Estimates for ideal, clean interfaces

With surrogate r²SCAN+rVV10, we obtain for a film of Nb(110) on BeAl2O4(100) (remark: this method failed a lab check: a work of adhesion's change between two substrates) a work of separation of 2.01 J/m².

Calculations on rhombohedral RbTbSe2(0001) with a delafossite PtCoO2(0001) overlayer with surrogate r²SCAN+rVV10 (remark: this method failed a lab check: work of separation) yield a work of separation of 1.14 J/m².

Calculations on tetragonal HfO2(001) with an orthorhombic K2PtS2(011) overlayer with surrogate r²SCAN+rVV10 yield a work of separation of 0.48 J/m².

Calculations on cubic CoO(100) with a tetragonal ScVO4(100) overlayer with surrogate r²SCAN+rVV10 yield a work of separation of 0.79 J/m².